Q: What does ML-r²SCAN with HSE06 band edges give for the oxygen self-interstitial (Oᵢ) in orthorhombic LuB₃O₆ (Ibam) (remark: further charges may be stable)?
A: The transition level above valence band (0/-1) is 1.76 eV.

Q: What does ML-HSE06 give for carbon replacing nitrogen (C_N) in monoclinic ordered In₀.₂₅Ga₀.₇₅N (Cm) (remark: further charges may be stable)?
A: The transition level above valence band (0/-1) is 0.62 eV.

Q: What does ML-DD-RSH-CAM give for a nitrogen monovacancy (V_N) in wurtzite-derived CdGeN₂ (remark: further charges may be stable)?
A: The transition level above valence band (0/-1) is 2.81 eV.

Q: What does ML-r²SCAN with HSE06 band edges give for a palladium-on-neodymium substitution in neodymium orthoniobate (I4₁/a, #88) (remark: further charges may be stable; 4f levels left out)?
A: The transition level above valence band (0/-1) is 1.86 eV.

Task: estimate the ML-r²SCAN with HSE06 band edges result for the hafnium self-interstitial (Hfᵢ) in orthorhombic ordered Hf₀.₅Ti₀.₅O₂ (Cmmm) (remark: further charges may be stable).
Answer: transition level above valence band (0/-1) 3.58 eV

Task: estimate the ML-HSE06 result for carbon replacing sulfur (C_S) in tetragonal AgGaS₂ (silver gallium sulfide) (I-42d) (remark: further charges may be stable).
Answer: transition level above valence band (0/-1) 0.98 eV

Q: What does ML-HSE06 give for Si on N's site in NaTi6Ta4V3NS25 (P3) (remark: further charges may be stable)?
A: The transition level above valence band (0/-1) is 0.88 eV.

Task: estimate the ML-r²SCAN with HSE06 band edges result for nitrogen replacing oxygen (N_O) in monoclinic Ge(TeO₃)₂ (P2₁/c) (remark: further charges may be stable).
Answer: transition level above valence band (0/-1) 2.20 eV